# Values estimated by a neural network (not simulated directly)

ordered Cs2CrTe1.5S1.5 (Cmcm); ML-r2SCAN+rVV10; vibrational free energy (200 K): -16.4 meV/atom
Nb4SiO8 (P4/mmm); ML-r²SCAN; vibrational free energy (200 K): 67.4 meV/atom
Rb2CoS2 (Ibam); ML-r2SCAN+rVV10; vibrational free energy (200 K): -4.3 meV/atom
Gd2Mo2O7 (I41/a); ML-r2SCAN+U; vibrational free energy (200 K): 48.6 meV/atom
Ca3CrN3 (P63/m); ML-r²SCAN; vibrational free energy (200 K): 48.6 meV/atom
C2H7N3S (P-1); ML-r2SCAN+rVV10; vibrational free energy (200 K): 201.0 meV/atom
BiCrOTe2 (P21/m); ML-r²SCAN; vibrational free energy (200 K): 1.7 meV/atom
Ta4In3GaCo5Sb9 (C2/c); ML-r²SCAN; vibrational free energy (200 K): 0.7 meV/atom
Mn6Si5 (Ibam); ML-r²SCAN; vibrational free energy (200 K): 37.0 meV/atom
CdBSnAs3 (Imm2); ML-r2SCAN+rVV10; vibrational free energy (200 K): 16.0 meV/atom
Sr4Zr3GeO12 (P-1); ML-r²SCAN; vibrational free energy (200 K): 45.7 meV/atom
dysprosium trihydroxide (P63/m); ML-r²SCAN; vibrational free energy (200 K): 156.5 meV/atom
SrNi3O4 (Pm-3n); ML-r2SCAN+U; vibrational free energy (200 K): 58.5 meV/atom
PrDy2O4Br (P4/mmm); ML-r²SCAN; vibrational free energy (200 K): 31.5 meV/atom
Ge(SSiN)2 (P-1); ML-r2SCAN+rVV10; vibrational free energy (200 K): 64.8 meV/atom
Cs3Zn8Co3O13 (Cmce); ML-r2SCAN+U; vibrational free energy (200 K): 33.8 meV/atom
GaZr4O9 (P1); ML-r²SCAN; vibrational free energy (200 K): 57.0 meV/atom
SiAsPS6 (Cc); ML-r2SCAN+rVV10; vibrational free energy (200 K): 30.0 meV/atom
beryllium imide (P6/m); ML-r²SCAN; vibrational free energy (200 K): 178.7 meV/atom
Yb2CrTeO8 (Cmmm); ML-r²SCAN; vibrational free energy (200 K): 57.3 meV/atom
Ba10Hf2Cr3Ge5O30 (P-1); ML-r2SCAN+U; vibrational free energy (200 K): 46.4 meV/atom
MnSrF6 (R-3); ML-r2SCAN+U; vibrational free energy (200 K): 36.2 meV/atom
TiMn2Cr4SnO12 (P-1); ML-r2SCAN+U; vibrational free energy (200 K): 65.1 meV/atom
SnBS3 (P21/c); ML-r2SCAN+rVV10; vibrational free energy (200 K): 34.7 meV/atom